Estimated by a model fitted to DFT

We ran surrogate DFT-r2SCAN on Hf_i migration in zincblende BAs (charge state +2) and found that its migration barrier is 2.01 eV. We ran surrogate DFT-HSE06 on the complex formed by a lanthanum-on-germanium substitution and an interstitial fluorine atom in rutile GeO2 (P4_2/mnm) and found that its E_b (neutral defects, energy cost of separating the pair) is 1.4 eV. When the complex formed by a beryllium-on-gallium substitution and a carbon-on-gallium substitution in beta-Ga2O3 is calculated with ML-predicted DFT-HSE06, the E_b ((Be_Ga–C_Ga)^{+} from Be_Ga^{0} + C_Ga^{+}, energy cost of separating the pair) is 0.66 eV. We ran ML-DFT-HSE06 on the complex formed by a carbon-on-silicon substitution and an interstitial hydrogen atom in zircon-type ZrSiO4 and found that its E_b (neutral defects, energy cost of separating the pair) is 1.8 eV. When the complex formed by an iron-on-copper substitution and a rhenium-on-copper substitution in cuprite Cu2O is calculated with ML-predicted DFT-HSE06 (remark: shallow levels aren't counted), the transition level ε(3+/2+) measured from the VBM is 0.14 eV. When As on In's site next to Ni on In's site in bixbyite In2O3 (Ia-3) is calculated with surrogate DFT-HSE06, the E_b ((As_In–Ni_In)^{+} from As_In^{2+} + Ni_In^{-}, energy cost of separating the pair) is 0.96 eV. When the complex formed by a tungsten-on-aluminum substitution and a zirconium-on-aluminum substitution in 2H-AlN is calculated with surrogate DFT-HSE06, the E_b ((W_Al–Zr_Al)^{-} from W_Al^{-} + Zr_Al^{0}, energy cost of separating the pair) is 1.33 eV. When W on Hf's site next to a vacancy of Hf in HfO2 (Pca21) is calculated with ML-predicted DFT-HSE06, the E_b ((W_Hf–V_Hf)^{2-} from W_Hf^{2+} + V_Hf^{4-}, energy cost of separating the pair) is 2.05 eV. When a vacancy of O next to interstitial vanadium (V, which isn't a vacancy) in cubic Y2O3 (Ia-3) is calculated with ML-DFT-HSE06, the E_b ((V_O–vanadium_i)^{+} from V_O^{0} + vanadium_i^{+}, energy cost of separating the pair) is 0.92 eV. When Ga_i migration in anatase TiO2 (charge state +1) is calculated with ML-predicted DFT-HSE06, the migration barrier is 0.98 eV. We ran estimated DFT-HSE06 on the complex formed by a substitutional aluminum dopant and an interstitial potassium atom in diamond (C) (remark: shallow levels aren't counted) and found that its transition level ε(+/0) measured from the VBM is 0.48 eV. When the complex formed by a boron-on-strontium substitution and a zirconium-on-strontium substitution in antiferrodistortive SrTiO3 is calculated with ML-DFT-HSE06 (remark: shallow levels aren't counted), the transition level ε(0/-) measured from the VBM is 3.37 eV. When the complex formed by a sulfur-on-fluorine substitution and a sulfur-on-fluorine substitution in α-CaF2 is calculated with estimated DFT-HSE06, the E_b ((S_F–S_F)^{2-} from S_F^{-} + S_F^{-}, energy cost of separating the pair) is 0.37 eV. When the complex formed by a gallium-on-lanthanum substitution and an interstitial fluorine atom in A-type La2O3 is calculated with ML-DFT-HSE06, the E_b ((Ga_La–F_i)^{3-} from Ga_La^{2-} + F_i^{-}, energy cost of separating the pair) is 0.2 eV. When the complex formed by a silicon-on-cerium substitution and a zinc-on-cerium substitution in ceria (CeO2) is calculated with ML-predicted DFT-HSE06 (remark: shallow levels aren't counted), the transition level ε(3+/2+) measured down from the CBM is 3.24 eV. We ran ML-estimated DFT-HSE06 on the complex formed by a lutetium-on-indium substitution and an interstitial carbon atom in ZB InP and found that its E_b (neutral defects, energy cost of separating the pair) is 0.38 eV. We ran ML-DFT-HSE06 on interstitial Cr next to interstitial F in diamond cubic Si (Fd-3m) (remark: shallow levels aren't counted) and found that its transition level ε(2+/0) measured from the VBM is 0.24 eV. When the complex formed by a substitutional arsenic dopant and a substitutional cadmium dopant in alpha-Ge is calculated with ML-DFT-HSE06, the E_b (neutral defects, energy cost of separating the pair) is 1.7 eV. We ran ML-estimated DFT-HSE06 on the complex formed by a niobium-on-aluminum substitution and an interstitial hydrogen atom in θ-Al2O3 (C2/m) and found that its E_b (Fermi energy at the valence band edge, energy cost of separating the pair) is -1 eV. When the complex formed by a boron-on-zinc substitution and a chlorine-on-oxygen substitution in wurtzite ZnO (P6_3mc) is calculated with ML-predicted DFT-HSE06, the E_b ((B_Zn–Cl_O)^{2+} from B_Zn^{+} + Cl_O^{+}, energy cost of separating the pair) is -0.3 eV. When the complex formed by a carbon-on-tungsten substitution and a copper-on-tungsten substitution in 2H-WSe2 is calculated with surrogate DFT-HSE06, the E_b (Fermi energy at mid-gap, energy cost of separating the pair) is 0.5 eV. We ran ML-predicted DFT-HSE06 on the complex formed by a cadmium-on-gallium substitution and an interstitial cobalt atom in alpha-GaN and found that its E_b ((Cd_Ga–Co_i)^{+} from Cd_Ga^{-} + Co_i^{2+}, energy cost of separating the pair) is 1.3 eV. We ran ML-DFT-HSE06 on the complex formed by a vanadium-on-carbon substitution and an interstitial potassium atom in 4H-SiC and found that its E_b ((vanadium_C–K_i)^{0} from vanadium_C^{-} + K_i^{+}, energy cost of separating the pair) is 1.01 eV. When the complex formed by a zirconium-on-cadmium substitution and a cadmium-site vacancy in zincblende CdTe (F-43m) is calculated with estimated DFT-HSE06, the E_b (Fermi energy at the conduction band edge, energy cost of separating the pair) is 1.04 eV. We ran surrogate DFT-r2SCAN on N_i migration in rhombohedral YOF (charge state +3) and found that its migration barrier is 1.3 eV. We ran ML-predicted DFT-r2SCAN on Mo migration by the vacancy mechanism in CoSi2 (Fm-3m) (fluorite-type, on Si's site, paired with a vacancy of Si) and found that its migration barrier is 2.15 eV. When the complex formed by an iron-on-gallium substitution and a tantalum-on-gallium substitution in ZB GaAs is calculated with ML-estimated DFT-HSE06, the E_b ((Fe_Ga–Ta_Ga)^{+} from Fe_Ga^{-} + Ta_Ga^{2+}, energy cost of separating the pair) is 0.66 eV. When Sn migration by the interstitial mechanism in Sc2O3 (Ia-3) (bixbyite, charge +2) is calculated with surrogate DFT-r2SCAN, the migration barrier is 1.67 eV. When the complex formed by a titanium-on-tin substitution and an interstitial chlorine atom in rutile SnO2 is calculated with surrogate DFT-HSE06, the E_b (Fermi energy at the valence band edge, energy cost of separating the pair) is 0.44 eV. When Mg on La's site next to interstitial Cr in rhombohedral LaAlO3 (R-3c) is calculated with ML-DFT-HSE06, the E_b ((Mg_La–Cr_i)^{2-} from Mg_La^{-} + Cr_i^{-}, energy cost of separating the pair) is 0.66 eV. When the complex formed by a barium-on-zirconium substitution and a manganese-on-zirconium substitution in m-ZrO2 is calculated with ML-estimated DFT-HSE06, the E_b ((Ba_Zr–Mn_Zr)^{+} from Ba_Zr^{0} + Mn_Zr^{+}, energy cost of separating the pair) is 0.85 eV. We ran estimated DFT-r2SCAN on diffusion of the Re_Rh-V_Rh complex in fcc Rh and found that its migration barrier is 1.94 eV.